Estimated by a model fitted to DFT

{"compound": "Fe3Al (100)/YB4 (110)", "method": "surrogate r2SCAN+rVV10", "work of separation [J/m²]": 4.32}
{"compound": "NbC (100)/Mo (100)", "method": "surrogate r2SCAN+rVV10", "work of separation [J/m²]": 5.6}
{"compound": "CuAl (10-1)/KTbS2 (10-11)", "method": "surrogate r2SCAN+rVV10", "remark": "this method failed a lab check: work of separation", "work of separation [J/m²]": 0.94}
{"compound": "MoP (10-11)/AuSn (10-10)", "method": "surrogate r2SCAN+rVV10", "work of separation [J/m²]": 2.07}